Neural-network predictions for materials that may not exist (not calculations):

According to ML-DFT (r2SCAN), Ba2CaCu2NiO6 in P4/mmm has an enthalpy of formation of -1.96 eV atom⁻¹.

At the ML-DFT (r2SCAN) level, the a-SiO2/a-HfO2 heterostructure with a ternary oxide interlayer of 50 cation% In and 50 cation% Mo (remark: a learned potential made the glass; this method failed a lab check; the HfO2 is largely crystalline) shows a V_t shift of -0.205 V.

At the ML-DFT (r2SCAN) level, PrCrOTe2 in C2/m (remark: 4f levels left out) shows a predicted energy band gap of 0.00 eV.

At the ML-r²SCAN+rVV10 level, a tetragonal AlInP2 (112) [zincblende (110)]/tetragonal Rb2HgO2 (001) junction (remark: this method failed a lab check) shows a work of separation (WoS) of 0.19 J m-2.

According to ML-DFT (r2SCAN), Zr3NiB2Ru3 in Cmcm has a bulk modulus B_0 of 228 GPa.

According to ML-PBEsol+SOC, TaPd3 in Pmma has an intrinsic resistivity at 300 K of 24.1 micro-ohm cm.

According to ML-DFT (r2SCAN), Li2ZnBr4 (lithium zinc bromide) in Fd-3m has an electronic dielectric permittivity ε_el (r2SCAN meta-GGA) of 3.44.

According to ML-r²SCAN and r²SCAN+rVV10, SrZnS2 in P21/c has a static dielectric constant κ of 11.9.

According to ML-HSE06+SOC, the junction between Cd0.3125Zn0.6875Se and Zn0.8125Cd0.1875Se0.875Te0.125 on a (001) Zn0.875Cd0.125Se substrate (remark: this method failed a lab check) has a conduction band lineup (Zn0.8125Cd0.1875Se0.875Te0.125 measured from Zn0.6875Cd0.3125Se) of 0.15 eV.

At the ML-DFT (r2SCAN) level, a V3Ge contact on Si (111), with segregated Sb shows an interface energy per unit area of 0.63 J m-2.

According to ML-DFT (r2SCAN), an isolated Cu solute atom in Ti (titanium) in P63/mmc has a ΔH_sol (elemental solute reference) of 0.38 eV.

According to ML-r²SCAN+rVV10, Cs2SiSe3 in P42/n (300 K) has a monoisotopic lattice thermal conductivity of 0.43 W m⁻¹ K⁻¹.

According to ML-r²SCAN+rVV10, the TiS2/ML PtS2 junction has an unrelaxed work of adhesion of 0.26 J m-2.

At the ML-r²SCAN+rVV10 level, a (110) slab of SnBi4Te8 in F-43m shows a surface formation energy of 0.29 J m-2.

According to ML-DFT (r2SCAN), Hf3Co4As4 in Pm has an intraband plasma frequency of 1.08 eV.

At the ML-DFT (r2SCAN) level, CrPd6Al in Cmmm shows a predicted energy band gap of 0.00 eV.

At the ML-DFT (r2SCAN) level, Sc3Mn7Pt2 in P63/mmc shows an enthalpy of formation of -0.44 eV atom⁻¹.

According to ML-r²SCAN+rVV10 with HSE06 band edges, a substitutional F impurity at the Te site (F_Te) in Ca5MgTe6 in C2/m (at the allowed chemical potentials that minimize its formation energy) (remark: further charges may be stable) has a formation energy (E_F = E_g/2) of 1.34 eV.

According to ML-r²SCAN+rVV10, Ca4HgSe5 in I-4 has an isotopically pure average lattice thermal conductivity at 300 K (r2SCAN, BTE) of 1.06 W m⁻¹ K⁻¹.

At the ML-DFT (r2SCAN) level, VGa6CoNi2Sn6Rh2 in I4/mmm shows an intraband plasma frequency of 3.36 eV.

According to ML-DFT (r2SCAN), Tl2MoO6 in P4mm has a static dielectric constant κ of 29.6.

At the ML-DFT (r2SCAN) level, ScSb5O14 in Cm shows an elastic shear modulus of 89 GPa.

According to ML-r²SCAN+rVV10 with HSE06 band edges, a hexagonal NiSb (10-10)/post-perovskite CaPtO3 (001) stack (remark: this method failed a lab check) has a Schottky barrier height for electrons of 1.55 eV.

At the ML-r²SCAN and HSE06 level, KLiH6IrF in P21 shows a high-frequency dielectric constant of 2.79.